formula & symmetry & functional & remark & result \\
\hline
HfTaCu & #129 & ML-r²SCAN & - & Drude plasma frequency 5.07 eV \\
a-Si–Ge–Sr–O (26.5 at.% Si, 5.4 at.% Ge, 2 at.% Sr and 66 at.% O) & - & ML-r²SCAN with HSE06's shift & a learned potential made the glass; this method failed a lab check & predicted E$_{g}$ (Tauc) 6.03 eV \\